Compound & Symmetry & System & Functional & Remark & Result \\
\hline
Ni$_2$ZnGa$_2$ & P$\bar{3}$m1, no. 164 & - & ML-r²SCAN & - & transverse elastic wave velocity v$_t$ 2.90 km/s \\
Sc2HfNi3 & Cmmm & - & ML-r²SCAN & - & stiffness matrix element C$_{11}$ 191 GPa \\
MgZrTi$_3$V$_3$N$_8$ & P4/mmm, no. 123 & - & ML-r²SCAN & - & density of states at the Fermi level 0.265 per eV per atom \\
C$_{14}$H$_{24}$O$_2$ & P2$_1$, no. 4 & - & ML-r2SCAN+rVV10 & - & speed of longitudinal sound waves 4.00 km/s \\
C$_{25}$H$_{32}$N$_2$Br$_7$ & P1, no. 1 & - & ML-r2SCAN+rVV10 & - & energy separation between the two highest valence bands 0.240 eV \\
NiAlO$_3$ & R3, no. 146 & - & ML-r2SCAN+U and HSE06 & - & electronic part of the polarisability (α$_{el}$) 6.40 Å³ per formula unit \\
Ca$_4$Sb$_2$Te & I$\bar{4}$2d, no. 122 & - & ML-r²SCAN & - & specific isochoric heat capacity c$_v$ at T = 298 K 0.317 J g⁻¹ K⁻¹ \\
VRu$_3$ & P$\bar{6}$m2, no. 187 & neutral missing vanadium atom (Va$_{\mathrm{V}}$), vanadium-rich environment & ML-r²SCAN & - & defect formation energy (no ionic relaxation) 2.84 eV \\
Ba$_3$Sc$_4$O$_9$ & R$\bar{3}$m, no. 166 & lanthanum dopant on a barium site (La$_{\mathrm{Ba}}$), in the growth limit that most favours this defect & ML-r2SCAN with HSE06 band edges & further charges may be stable & defect formation energy of the -1 charge state for E$_F$ at the valence band edge 5.49 eV \\
K$_2$In$_4$O$_7$ & P$\bar{3}$1m, no. 162 & - & ML-r2SCAN shifted to the HSE06 gap & - & refractive index along the c axis at 589 nm 1.89 \\
Ag$_2$As$_4$O$_{11}$ & C2/m, no. 12 & 300 K & ML-r²SCAN & - & lattice thermal conductivity along [001] 1.28 W m⁻¹ K⁻¹ \\
ZnVTeO6 & P-31c & at 300 K & ML-r²SCAN & - & Γ$_{4ph}$ as a percentage of Γ$_{total}$ for heat-carrying phonons 9.4 \\
rhombohedral ZnTiO$_3$(0001) covered by cubic HfC(100) & - & - & ML-r2SCAN+rVV10 with HSE06 band edges & this method failed a lab check & Φ$_{Bp}$ 3.30 eV \\
KSbCl4 & C2/m & - & ML-r2SCAN+rVV10 shifted to the HSE06 gap & - & long-wavelength refractive index 1.91 \\
MgRaPdO$_4$ & Imma, no. 74 & - & ML-r²SCAN & - & predicted smallest direct gap 1.01 eV \\
Hf2MgTi6Zn3Os4 & P4/mmm & - & ML-r²SCAN & - & ε$_2$ at 0.5 eV excluding the intraband (Drude) term 36.7 \\
CoCu3Sn4 & P4/mmm & - & ML-r²SCAN & - & largest local moment 1.23 Bohr magnetons \\
Y2Cu2In3 & C2/m & - & ML-r²SCAN & - & reflectance at a wavelength of 550 nm 54.8 % \\
glassy B$_2$O$_3$-Ta$_2$O$_5$-TiO$_2$ (27.4 mol% Ta$_2$O$_5$ and 11.3 mol% TiO$_2$, balance B$_2$O$_3$) & - & - & ML-r2SCAN with HSE06's shift & a learned potential made the glass; this method failed a lab check & index of refraction at 633 nm 1.769 \\
TaV$_2$W$_2$Si$_{10}$ & I4/mmm, no. 139 & - & ML-r²SCAN & - & largest principal value of ω$_p$ 3.62 eV \\
Ni$_5$CuFe$_6$ & Cmmm, no. 65 & - & ML-r²SCAN & - & reflectance dip wavelength 529 nm \\
Sc$_2$Rh$_3$Pt$_3$ & Pmmm, no. 47 & - & ML-r²SCAN & - & stiffness matrix element C$_{66}$ 136.6 GPa \\
Sr$_{10}$Mg$_2$CdP$_{18}$ & C2, no. 5 & - & ML-r²SCAN & - & stiffness matrix element C$_{33}$ 92 GPa \\
MnSnO$_4$ & P2/c, no. 13 & - & ML-r2SCAN and HSE06 & - & intensity of the strongest infrared line 1431 km/mol \\